* GeSi15S32 in I-4: ML-r2SCAN optical permittivity ε_opt 4.5
* SrScAlTiO₆ in P1̄: ML-r2SCAN optical dielectric constant calculated with r2SCAN 3.8
* Rb3AgS2 in R-3c: ML-r2SCAN and r2SCAN+rVV10 optical permittivity ε_opt 3.2
* CaSr2PN in Cmcm: ML-r2SCAN and HSE06 optical permittivity ε_opt 6.6
* Ba2CoMoO6 in Fm-3m: ML-HSE06 optical permittivity ε_opt 4.9
* magnesium hydroxyfluoride (Mg(OH)F) in P2₁/c: ML-HSE06 optical permittivity ε_opt 2.2
* PaTiOsAu3Cl12 in C2/c: ML-HSE06 optical permittivity ε_opt 4.1
* CsHg4Ge4Sb7As2 in C2: ML-r2SCAN optical dielectric constant calculated with r2SCAN 18
* Ba₄Ta₂O₉ in P3₁: ML-r2SCAN optical permittivity ε_opt 3.7
* C₁₄H₂₆N₂O₁₂Zn in P1̄: ML-r2SCAN optical dielectric constant calculated with r2SCAN 2.7
* Mn₆Zn₃CoO₁₆ in P1: ML-PBEsol+U, on the structure from r2SCAN+U optical permittivity ε_opt 7.6
* ScPaSe4 in C2/m: ML-r2SCAN and r2SCAN+rVV10 optical permittivity ε_opt 8.0
* BaMgTe₂O₇ in P1̄: ML-r2SCAN optical dielectric constant calculated with r2SCAN 3.7
* Sr₄Ta₃NbO₁₄ in P1̄: ML-r2SCAN optical dielectric constant calculated with r2SCAN 4.6
* BaB₂S₃O₁₃ in Pnma: ML-r2SCAN optical permittivity ε_opt 2.5
* ZnCo₂F₆ in P4₂/mnm: ML-r2SCAN+U and HSE06 optical permittivity ε_opt 2.3